## O₆RbScSe₂(02-21) surface in R-3
ML-r2SCAN results
ionization potential: 6.05 eV

## a-ZrO₂–InTa interface, interfacial oxygen 7 nm⁻²
ML-r2SCAN results
remark: a learned potential made the glass; this method failed a lab check
effective work function: 4.28 eV

## K6Na3Ca3Bi5O10 in P21/c
ML-r2SCAN+rVV10 results
bulk modulus: 39.8 GPa

## amorphous W–Ba–Zr–B–O–N (12.4 at.% W, 12.4 at.% Ba, 7.5 at.% Zr, 5.3 at.% B, 41.8 at.% O and 20.6 at.% N)
ML-r2SCAN+rVV10 results
remark: a learned potential made the glass
density: 5.85 g/cm³

## amorphous Ge–Sr–O–N (31.9 at.% Ge, 5.6 at.% Sr, 48.7 at.% O and 13.7 at.% N)
ML-HSE06 results
remark: a learned potential made the glass
predicted gap with tail states: 3.64 eV

## Ag2GeS3 in Cmc21, temperature: 300
ML-r2SCAN+rVV10 results
mean lattice thermal conductivity with one isotope of each element at 300 K by the Boltzmann equation in r2SCAN: 0.41 W/(m K)

## Cl₄Ge₂₄H₁₂O₈S₈ in C2/m
ML-r2SCAN+rVV10 results
mean electron mass: 0.71 electron masses

## Rh₃Si₅Sr₂ in Ibam, Rh/Si site exchange, charge: 0
ML-r2SCAN results
energy to exchange two nearby atoms: 1.07 eV